Learned estimates of DFT results for known or invented materials (not simulated directly).

When In2Cu7Ni14TePd6 (space group I4/mmm) is calculated with ML-r2SCAN meta-GGA, the heat of formation is 0.0 eV/atom. When 1L-BiOI supported on Mg (10-10) is calculated with ML-r2SCAN+rVV10 with HSE06 band edges (remark: this method failed a lab check), the φBn is -0.7 eV. We ran ML-r2SCAN meta-GGA on KErMo2O8 (space group Pbcn) and found that its hole effective mass mp* is 4 m_e. We ran ML-r2SCAN meta-GGA on the (110) surface of Ca2Sc2O (space group P4/mmm) and found that its E_vac − EF is 2.9 eV. When a neutral vacant Cr site in TiCrIrGa (space group F-43m) (Cr-rich) is calculated with ML-r2SCAN meta-GGA, the defect formation enthalpy ΔHf is 0.2 eV. We ran ML-r2SCAN+rVV10 on the (110) MgSnAs2 surface (space group I-42d) and found that its ionization potential (IP) is 5.5 eV. When AgFeSiO4 (space group I-4) is calculated with ML-r2SCAN meta-GGA, the hole effective mass mp* is 9 m_e. We ran ML-r2SCAN meta-GGA on HgMgO2 (space group P2/m) and found that its electronic dielectric constant is 4.6. We ran ML-r2SCAN meta-GGA on non-crystalline lanthanum strontium oxide (Sr/(La+Sr) = 0.26) (remark: a learned potential made the glass) and found that its static dielectric constant is 22. When K4PbO4 (space group P-1) is calculated with ML-r2SCAN meta-GGA, the static εr is 8. When the (100) Nb2CoGeMo2P2 surface (space group Pmmm) is calculated with ML-r2SCAN meta-GGA, the E_vac − EF is 4.4 eV. When P63/mmc Sr(10-11) on P-1 Te3SeO8(001) is calculated with ML-r2SCAN+rVV10 with HSE06 band edges (remark: this method failed a lab check), the φBn is 0.9 eV. We ran ML-r2SCAN meta-GGA on NbCrN on Si(110) and found that its interfacial energy is 0.5 J/m2. We ran ML-r2SCAN+rVV10 with HSE06 band edges on substitutional I on the Se site in Rb3GePSe7 (space group P-1) (in the growth that favours it most) (remark: further charges may be stable) and found that its formation energy for EF in the middle of the band gap is 1.4 eV. We ran ML-r2SCAN meta-GGA on Y3FeCo8 (space group R-3m) and found that its unscreened plasma frequency is 3.1 eV. When a-Ga0.7N0.3O1.8 on GaN is calculated with ML-r2SCAN with hybrid band edges (remark: a learned potential made the glass; this method failed a lab check), the electron tunneling barrier is 1.4 eV.